Calculated results with some random noise added

{"formula": "α-Al2O3", "sg": "R-3c", "case": "La on Al's site next to interstitial O", "xc": "approximate HSE06 hybrid DFT", "charge-state transition level (0/2-) referenced to the VBM [eV]": 4.16}
{"formula": "aluminum nitride (AlN)", "case": "Nᵢ-Ga_Al complex", "xc": "approximate HSE06 hybrid DFT", "charge-state transition level (1+/0) referenced to the VBM [eV]": 2.23}
{"formula": "HfZrO4", "sg": "Pc", "case": "Mg on Hf's site next to Ta on Hf's site, an ordered alloy", "xc": "approximate HSE06 hybrid DFT", "remark": "the host may rearrange around Mg_Hf–Ta_Hf(+1)", "charge-state transition level (1+/0) referenced to the VBM [eV]": 1.4}
{"formula": "monoclinic hafnium oxide", "sg": "P2₁/c", "case": "Va_Hf-Sn_Hf complex", "xc": "approximate HSE06 hybrid DFT", "remark": "the host may rearrange around Sn_Hf–v_Hf(-2); Sn_Hf–v_Hf(-4) may not be converged; Sn_Hf–v_Hf can rearrange into a lower defect", "charge-state transition level (2-/4-) referenced to the VBM [eV]": 1.83}
{"formula": "α-quartz silica", "sg": "P3₂21", "case": "Liᵢ-C_Si complex", "xc": "approximate HSE06 hybrid DFT", "remark": "C_Si–Li_i can rearrange into a lower defect", "charge-state transition level (1+/0) referenced to the VBM [eV]": 5.32}
{"formula": "gallium arsenide (GaAs)", "case": "Ga_As defect", "xc": "approximate HSE06 hybrid DFT", "charge-state transition level (0/1-) referenced to the VBM [eV]": 0}
{"formula": "gallium nitride (GaN)", "case": "B_Ga-B_Ga complex", "xc": "approximate HSE06 hybrid DFT", "charge-state transition level (1+/0) referenced to the VBM [eV]": 0.6}
{"formula": "4H-SiC", "sg": "P63mc", "case": "Ga on Si's site next to Sc on Si's site", "xc": "approximate HSE06 hybrid DFT", "charge-state transition level (0/1-) referenced to the VBM [eV]": 0.48}
{"formula": "beta-gallium oxide", "case": "Li_Ga-Li_Ga complex", "xc": "approximate HSE06 hybrid DFT", "charge-state transition level (1-/3-) referenced to the VBM [eV]": 2.31}